Surrogate-model predictions

| Crystal | Theory | Remark | Work of separation [J/m^2] |
|---|---|---|---|
| cubic NdCd(110)/hexagonal La(0001) stack | ML-estimated r²SCAN+rVV10 | - | 1.83 |
| orthorhombic Co₂Si(100)/tetragonal Ti₅Te₄(110) stack | ML-estimated r²SCAN+rVV10 | - | 2.66 |
| tetragonal Pd₄Se(100)/monoclinic Cu₂GeS₃(010) stack | ML-estimated r²SCAN+rVV10 | this method failed a lab check: work of separation | 2.13 |
| cubic Au(100)/rhombohedral Sr₃V₂O₈(0001) stack | ML-estimated r²SCAN+rVV10 | this method failed a lab check: work of separation | 0.58 |
| hexagonal TaGe₂(101̄1)/hexagonal NbSi₂(0001) stack | ML-estimated r²SCAN+rVV10 | - | 2.92 |
| orthorhombic HfSi₂(021)/rhombohedral Ba₃W₂O₉(112̄3) stack | ML-estimated r²SCAN+rVV10 | this method failed a lab check: work of separation | 0.89 |
| R-3m Cs2O(10-14) on F-43m ZnSe(100) | ML-estimated r²SCAN+rVV10 | - | 1.02 |
| cubic CoGa(111)/monoclinic NbSe₃(101̄) stack | ML-estimated r²SCAN+rVV10 | - | 1.57 |
| cubic CaF₂(111)/monoclinic Gd₃BiO₃(001) stack | ML-estimated r²SCAN+rVV10 | - | 0.84 |
| orthorhombic P(010)/tetragonal CdZnTe₂(100) [zincblende (110)] stack | ML-estimated r²SCAN+rVV10 | - | 0.26 |
| cubic ErMg(100)/tetragonal Zr₃Te(110) stack | ML-estimated r²SCAN+rVV10 | - | 2.64 |
| Ba(110)/LiCl(001) (rock salt structure) interface | ML-estimated r²SCAN+rVV10 | this method failed a lab check: a work of adhesion's change between two substrates | 0.37 |
| orthorhombic BaPd(010)/cubic GeTe(110) stack | ML-estimated r²SCAN+rVV10 | this method failed a lab check: work of separation | 1.09 |
| orthorhombic CuTe(001)/cubic AgI(111)B stack | ML-estimated r²SCAN+rVV10 | this method failed a lab check: work of separation | 0.25 |
| cubic HoS(100)/cubic HfMo₂(111) stack | ML-estimated r²SCAN+rVV10 | - | 2.52 |
| orthorhombic Bi₂GeO₅(100)/orthorhombic Y₃TaO₇(010) stack | ML-estimated r²SCAN+rVV10 | - | 1.62 |
| orthorhombic ZrGe₂(010)/orthorhombic Ge₂ON₂(110) stack | ML-estimated r²SCAN+rVV10 | this method failed a lab check: work of separation | 2.77 |
| CoAl(110)/MoB(110) (α-MoB structure) interface | ML-estimated r²SCAN+rVV10 | this method has passed no lab check, and failed one on pairs that react | 4.02 |
| P63/mmc Ru(10-10) on P42/mnm MgF2(100) | ML-estimated r²SCAN+rVV10 | this method failed a lab check: work of separation | 0.52 |
| tetragonal Ba₄As₂O(001)/cubic Gd₂Ti₂O₇(100) stack | ML-estimated r²SCAN+rVV10 | - | 1.18 |
| cubic CoSi₂(110)/tetragonal CuGaS₂(110) stack | ML-estimated r²SCAN+rVV10 | this method failed a lab check: work of separation | 1.63 |
| tetragonal VNi₃(001)/cubic PbS(100) stack | ML-estimated r²SCAN+rVV10 | this method failed a lab check: work of separation | 2.33 |
| cubic Nb₃Pt(100)/tetragonal HfO₂(100) stack | ML-estimated r²SCAN+rVV10 | this method failed a lab check: work of separation | 2.72 |
| Ir(111)/BN(0001) (layered boron nitride structure) interface | ML-estimated r²SCAN+rVV10 | this method failed its lab check | 0.44 |
| orthorhombic Cr₃C₂(001)/cubic TiN(100) stack | ML-estimated r²SCAN+rVV10 | - | 2.64 |
| rhombohedral Ni₃Se₂(101̄1)/cubic Al(100) stack | ML-estimated r²SCAN+rVV10 | - | 1.56 |
| Pm-3n Mo3Ga(100) on I41md NbP(001) | ML-estimated r²SCAN+rVV10 | - | 5.2 |
| P4/mmm TiAl(001) on R-3m HgIn(01-12) | ML-estimated r²SCAN+rVV10 | - | 3.03 |
| cubic SrO(100)/cubic IrAs₃(100) stack | ML-estimated r²SCAN+rVV10 | - | 0.73 |
| orthorhombic Rb₂ZnCl₄(010)/hexagonal MoTe₂(0001) stack | ML-estimated r²SCAN+rVV10 | - | 0.17 |
| orthorhombic HfSi₂(001)/cubic HoTl(110) stack | ML-estimated r²SCAN+rVV10 | - | 2.28 |
| tetragonal TaRu(101)/hexagonal NbN(101̄2) stack | ML-estimated r²SCAN+rVV10 | - | 4.28 |